Machine-learning estimates, not calculations

## monoclinic HfO2, Li_i defect and B occupying one Hf site side by side
surrogate HSE06 results
remark: shallow levels aren't counted
+2/+1 level relative to the VBM: 0.39 eV

## SiC, F_Si-V_Si pair carrying total charge 0, 3C
ML-predicted HSE06 results
migration enthalpy: 5.99 eV

## diamond cubic Si in Fd-3m, interstitial C next to interstitial Fe
ML-estimated HSE06 results
remark: shallow levels aren't counted
transition level above valence band (0/-1): 1.04 eV